At the ML-r2SCAN level, the calcium nickel platinum boride CaNi3PtB (P6/mmm) shows an estimated bandgap of 0.00 eV.

At the ML model of the study of adsorption in HSE06+D4 (starting from r2SCAN's structures) level, a (110)-oriented surface of SnNb2O6 (tin niobate) (Pbcn) shows a HSE06-D4 adsorption energy of NH3 of -1.12 eV.

According to ML-r2SCAN with HSE06 band edges, VPt on β-Ga2O3(-201) (remark: this method failed a lab check) has a Schottky barrier to the conduction band of -0.04 eV.

According to ML-r2SCAN+rVV10, amorphous In18.7Si16Zn2.6O62.7 (remark: a learned potential made the glass) has an elastic modulus of 87 GPa.

According to ML-r2SCAN, Cs2TiF6 (P-1) has a CBM effective mass of 47 mₑ.

According to ML-r2SCAN+rVV10, the (103) surface of InGa3Sb4 (I-42m) (from the bulk band edges) has an E_vac − E_VBM of 4.61 eV.

According to ML-r2SCAN with HSE06's shift, amorphous gallium-germanium-sulfur (55 at.% Ga, 5 at.% Ge and 40 at.% S) (remark: a learned potential made the glass; this method failed a lab check) has an estimated optical gap E_opt from Tauc extrapolation of 1.45 eV.

At the ML-r2SCAN+rVV10 level, a (110)-oriented surface of mercury tin zirconium arsenide Hg2SnZrAs4 (I-4) shows a specific surface energy of 0.64 J m⁻².

According to ML-r2SCAN+rVV10 with HSE06 band edges, Pm-3m ScPt3(111) on R-3m GaGeTe(0001) (remark: this method failed a lab check) has a Schottky barrier to the conduction band of 0.31 eV.

At the ML-r2SCAN level, a (11-2)-oriented surface of yttrium scandium oxide Y4Sc2O (P21/m) shows a vacuum work function of 3.24 eV.

At the ML-r2SCAN+U, with HSE06's ε∞ level, Cr3 Ga4 Lu1 O12 (R32) shows a static relative permittivity of 16.4.

At the ML-r2SCAN level, Hg1 I1 Pd1 S1 (Pna21) shows a direction-averaged phonon thermal conductivity of the isotopically pure crystal at 300 K from the Boltzmann transport equation with r2SCAN of 0.48 W/(m·K).

According to ML-LAK, the sodium zinc phosphide Na4ZnP2 (R-3m) has a ΔHf of -0.46 eV/atom.

At the ML-r2SCAN level, amorphous Si17.1La13.4Zr4.4K1.5O63.7 (remark: a learned potential made the glass) shows a low-frequency dielectric constant of 13.3.

At the ML-r2SCAN with HSE06's shift level, amorphous Si52N40Hf8 oxide (remark: a learned potential made the glass; this method failed a lab check) shows an estimated optical gap E_opt from Tauc extrapolation of 4.88 eV.

At the ML-r2SCAN+rVV10 with HSE06 band edges level, single-layer SnSe2 on a ZrSiSe electrode (remark: this method failed a lab check) shows a Schottky barrier to the conduction band of 0.21 eV.

At the ML-r2SCAN level, a neutral vacancy on the sulfur sublattice in Er2S3 (erbium sesquisulfide) (Fddd) (S-rich) shows a formation enthalpy of 4.79 eV.

According to ML-r2SCAN, Bi1 N2 Sn6 (Immm) has a Drude plasma frequency of 3.88 eV.

At the ML-r2SCAN+rVV10 level, amorphous Te13Si9Ge78 (remark: a learned potential made the glass) shows a formation energy per atom of 0.17 eV/atom.

At the ML-r2SCAN+rVV10 level, amorphous In12Fe7S76Te5 (remark: a learned potential made the glass) shows an elastic modulus of 21.3 GPa.

According to ML-r2SCAN, a (001)-oriented Mo7 Rh18 Sc3 V3 W1 surface (P1) has a specific surface energy of 2.33 J m⁻².

According to ML-r2SCAN, a (21-31)-oriented surface of magnesium tin iodide MgSn2I6 (P-31m) has an E_vac − E_VBM of 5.94 eV.

According to ML-r2SCAN, B1 Ge2 Na2 Ru2 (I4/mmm) has a ΔHf of -0.24 eV/atom.

According to ML-DD-RSH-CAM, a nitrogen-on-aluminum antisite defect in AlN (aluminium nitride) (F-43m) (remark: further charges may be stable) has a charge-state transition level (+1/0) referenced to the VBM of 2.98 eV.

According to ML-r2SCAN+rVV10 with HSE06 band edges, Pu on S's site in Na3Y2PuS6 (C2/m) (remark: further charges may be stable) has a charge-state transition level (0/-1) referenced to the VBM of 2.23 eV.

According to ML-r2SCAN with HSE06 band edges, a native samarium interstitial in ordered Sm2Sn0.25Ge1.75O7 (P-3m1) (in the growth that favours it most) (remark: further charges may be stable) has a formation energy ΔEf with the Fermi level at the center of the bandgap of 3.87 eV.

According to ML-r2SCAN with HSE06 band edges, TaRu on GaN(10-10) (remark: this method failed a lab check) has a Schottky barrier to the conduction band of 0.70 eV.

According to ML-r2SCAN+rVV10 with HSE06 band edges, single-layer GeS on a WSi2(110) electrode (remark: this method failed a lab check) has a Schottky barrier to the conduction band of 0.89 eV.

At the ML-HSE06 + spin-orbit coupling level, the Si0.09375Ge0.90625/GaAs heterojunction (substrate: InAs(110)) (remark: this method failed a lab check) shows a CBO (second layer − the first layer) of 0.08 eV.

According to ML-r2SCAN+rVV10 with HSE06 band edges, orthorhombic Nb3B4(101) deposited on trigonal SnS2(0001) (remark: this method failed a lab check) has a Schottky barrier to the conduction band of 0.66 eV.

According to ML-HSE06 + spin-orbit coupling, the Ge0.9375Sn0.0625/Si0.5625Ge0.4375 heterojunction (substrate: Si0.75Ge0.25(001)) (remark: this method failed a lab check) has a CBO (second layer − the first layer) of -0.18 eV.

At the ML-r2SCAN+rVV10 level, amorphous La16.2Hf14.8Ti5O64 (remark: a learned potential made the glass) shows an elastic modulus of 104 GPa.